Estimates for ideal, clean interfaces

| Compound | Theory | Remark | Work of separation [J/m²] |
|---|---|---|---|
| Ni₃C(10-14) (R-3c) on top of Ca₃SiO(100) (Pnma) | ML-estimated r²SCAN+rVV10 | this method failed a lab check: work of separation | 2.5 |
| SrCuAs(0001) (P6₃/mmc) on top of CaMg₂As₂(0001) (P-3m1) | ML-estimated r²SCAN+rVV10 | - | 1.19 |
| Fm-3m TbAs(100) on P63/mmc Ti(10-11) | ML-estimated r²SCAN+rVV10 | - | 2.59 |
| P3m1 CuScS2(11-20) on P-4m2 HgCdTe2(112) [zincblende (110)] | ML-estimated r²SCAN+rVV10 | - | 0.57 |
| TaIr₃(110) (Pm-3m) on top of KMgF₃(100) (Pm-3m) | ML-estimated r²SCAN+rVV10 | this method failed a lab check: work of separation | 1.03 |
| Co₂AlSi₂(0001) (P-3m1) on top of WP₂(111) (Cmc2₁) | ML-estimated r²SCAN+rVV10 | - | 2.44 |
| NbB₂(11-20) (P6/mmm) on top of Nb₃B₄(001) (Immm) | ML-estimated r²SCAN+rVV10 | - | 4.68 |
| ScN(100) (Fm-3m) on top of C(111) (Fd-3m) | ML-estimated r²SCAN+rVV10 | - | 2.32 |
| LaPd₃(100) (Pm-3m) on top of Mg₂NF(001) (I4₁/amd) | ML-estimated r²SCAN+rVV10 | this method failed a lab check: work of separation | 1.93 |
| TmIn₃(100) (Pm-3m) on top of TiW(100) (Fd-3m) [bcc (100)] | ML-estimated r²SCAN+rVV10 | - | 3.43 |
| Pm-3n Nb3Ge(100) on I4/mcm Ba3TiS5(001) | ML-estimated r²SCAN+rVV10 | this method failed a lab check: work of separation | 1.25 |
| ScTaO₄(010) (P2/c) on top of ZnO(10-10) (P6₃mc) | ML-estimated r²SCAN+rVV10 | - | 1.88 |
| ZrTe₃(001) (P2₁/m) on top of ZrB₁₂(100) (Fm-3m) | ML-estimated r²SCAN+rVV10 | - | 0.82 |
| La(111) coating on zircon-structured ZrSiO₄(100) | ML-estimated r²SCAN+rVV10 | this method failed a lab check: a work of adhesion's change between two substrates | 1.56 |
| Fm-3m Pd(111) on Pm-3m TmIn3(100) | ML-estimated r²SCAN+rVV10 | - | 3.6 |
| P-3m1 La2O2S(0001) on R3m InSe(0001) | ML-estimated r²SCAN+rVV10 | - | 0.39 |
| PdCu₃(111) (Pm-3m) on top of TmTl(100) (Pm-3m) | ML-estimated r²SCAN+rVV10 | - | 3.12 |
| P63/mmc NiSb(10-10) on Pm-3m HfRu(100) | ML-estimated r²SCAN+rVV10 | - | 2.94 |
| GeTe(11-20) (R3m) on top of BaF₂(110) (Fm-3m) | ML-estimated r²SCAN+rVV10 | - | 0.28 |
| V₂GaC(0001) (P6₃/mmc) on top of Zr₂Ni(211) (I4/mcm) | ML-estimated r²SCAN+rVV10 | - | 4.19 |
| RuO₂(110) (P4₂/mnm) on top of BN(0001) (P6₃/mmc) | ML-estimated r²SCAN+rVV10 | this method failed a lab check: work of separation | 0.47 |
| R-3m Y2C(0001) on P63mc BeO(11-20) | ML-estimated r²SCAN+rVV10 | this method failed a lab check: work of separation | 1.1 |
| PaAs(100) (Fm-3m) on top of AuSn(10-11) (P6₃/mmc) | ML-estimated r²SCAN+rVV10 | - | 1.62 |
| AlGaN₂(110) (Pmc2₁) [wurtzite (10-10)] on top of MoTe₂(0001) (P6₃/mmc) | ML-estimated r²SCAN+rVV10 | - | 0.49 |